1. BaTeO3 (P21/m), Ti on O's site: ML-r2SCAN with HSE06 band edges (remark: further charges may be stable) trap level Et − Ev (-/0) 3.07 eV
2. Al2Te5 (C2/m), nitrogen atom occupying a tellurium lattice site: ML-r2SCAN+rVV10 with HSE06 band edges (remark: further charges may be stable) trap level Et − Ev (-/0) 0.05 eV